Estimates, from a fitted model

# ML-estimated room-temperature thermal conductivity [W/(cm K)]; ML-estimated microhardness [HV]; ML-estimated Debye temperature [K]
MgFe3F11, 0.0410, 380, 439
Cu5Ge2Te7, 0.0441, 240, 220
Si₀.₉Sn₀.₁, 0.218, 800, 500
LiTe₄W₃, 0.0282, 250, 164
Hf₀.₃₃₆Zr₀.₇₈₄Sb₀.₉Ir₀.₉₈, 0.059, 785, 278
K₂SCl₆, 0.0097, 90, 202
Te₄Pt₃Cl, 0.055, 160, 181
Ca₃Cu₃HgTe₂Se₁₃, 0.0063, 190, 197
Al0.77In0.23N, 0.195, 1400, 707
B₂Mg₃O₁₂Si₃, 0.0421, 1200, 769
Pbam Sr₅Cu₂Sb₆, 0.0127, 240, 227
Cu₀.₅₅Ag₀.₄In₀.₄Al₀.₆Te₂, 0.0130, 210, 196
Cmce As₀.₈₅Mn₀.₁₅, 0.0322, 350, 271
Ba₄HoB₃O₁₀, 0.0154, 514, 336
GeTe0.94S0.06, 0.0141, 120, 213
Sr4Mg5NiO10, 0.0278, 800, 521
B4HgO7, 0.080, 1300, 627
KDySe5, 0.0099, 150, 183
P2₁/c PrCuIr₂, 0.154, 590, 213
I4₁/a LiY₀.₇₃Lu₀.₂₇F₄, 0.0455, 270, 405
Ti0.92Zr0.08As, 0.103, 719, 414
NdLuO3, 0.0243, 800, 401
La₅Nd₃ReO₁₄, 0.0146, 747, 370
C2/m Sc0.14Y1.86Si2O7, 0.052, 1000, 581
Ca₄LuB₃O₁₀, 0.0257, 670, 495
GaGeTe₃, 0.0104, 170, 181
EuHSeO₅, 0.0274, 450, 319
Nb₃V₃Ga₂Te₃S₁₅, 0.0131, 310, 260
Na2Yb3Ta3O13, 0.0296, 900, 402
Fe₂Ge₂O₇, 0.084, 795, 502
Mg₀.₃₇Zn₀.₆₃Se, 0.0398, 150, 262
ordered CdSi₀.₇₅Ge₀.₂₅As₂, 0.0306, 576, 267